Task: estimate the ML-r²SCAN+rVV10 result for Rb2MgTe4 [I-42d].
Answer: estimated band gap 1.13 eV